BaSrZr₃O₈(111) slab (No. 12)
functional: ML-RPBE
E_ads(N) from RPBE: 2.01 eV

amorphous Sc61Pd23Al16 oxide
functional: ML-HSE06
remark: a learned potential made the glass
estimated band gap E_g including band-tail states: 4.12 eV

Th₆NiN₄ (No. 63)
functional: ML-r2SCAN
shear elastic modulus: 62 GPa

gadolinium oxyhydride (GdHO) (No. 216)
functional: ML-HSE06
high-frequency relative permittivity: 4.37